Rough figures, taken from calculations and perturbed at random

approximate HSE06 predicts that a H_i interstitial beside an extra, interstitial fluorine atom in monoclinic ZrO2 (remark: F_i–H_i can rearrange into a lower defect; F_i can rearrange into a lower defect) has a reaction energy gain for F_i(-1) + H_i(-1) → F_i–H_i(-2) of -0.45 eV. approximate r2SCAN gives interstitial Ru [+2] in SiC (3C) a migration energy (in all three dimensions) of 3.21 eV. approximate HSE06 gives the Au interstitial in charge state +3 in Hf0.5Zr0.5O2 in hafnia's polar orthorhombic form, with Hf and Zr in alternate (001) planes (remark: r2SCAN's barrier changed by +0.33 eV from the smaller supercell to the larger, so it may not be converged in the cell's size) a rate-limiting migration barrier (along [1 0 0]) of 2.81 eV. approximate HSE06 predicts that the Al_Hf-Sn_Hf pair in monoclinic HfO2 has a defect-pair binding energy for Al_Hf(0) + Sn_Hf(0) → Al_Hf–Sn_Hf(0) of -0.04 eV.